ML estimates.

ML-r²SCAN+U predicts that hexagonal Zn6FeGeO9 (P63/mmc) has a bulk modulus K of 158 GPa. ML-DFT (r2SCAN) gives a ScNb electrode on amorphous ZrO2 (remark: a learned potential made the glass; this method failed a lab check) a WF_eff of 3.6 eV. ML-r²SCAN with HSE06 band edges predicts that an As substitutional on Te in orthorhombic Ag2GeSiTe4 (Fmm2) (in the growth that favours it most) (remark: further charges may be stable) has a formation energy with the Fermi level at midgap of 0.5 eV. ML-DFT (r2SCAN) predicts that the (211) surface plane of cubic KRu3O4 (Pm-3n) has an adsorption energy of CO calculated with the r²SCAN functional of -2.5 eV.